Estimates, from a fitted model

Columns: ML-estimated volume per atom [Å³/atom]; ML-estimated energy of formation [eV per atom]
CuO₆TeU (#163) 14.3, -2.03
NpTa3O8 12.3, -3.14
PuNaPO 18.6, -2.01
CrUKH3O8 13.6, -2.03
AgNpNaS₃ 22, -1.33
Np₂IO₁₀ 16.0, -1.98
PoCCl₅O₂ 25, -0.77
Bi₃AlU₆Nd₃N₇ 19.9, -1.30